Task: estimate the ML-r2SCAN+rVV10 result for a film of Ag(111) on CoSi(110) (remark: this method failed a lab check).
Answer: work of separation 2.14 J/m²

Q: What does ML-r2SCAN+rVV10 give for a film of Al(111) on Zr-terminated CaZrO3(010) (remark: this method failed a lab check)?
A: The work of separation is 1.21 J/m².